Surrogate-model predictions

According to ML-r²SCAN+rVV10, W(110) on TaC(110) (rock salt structure) (remark: this method has passed no lab check, and failed one on pairs that react) has a work of separation of 5.45 J m⁻².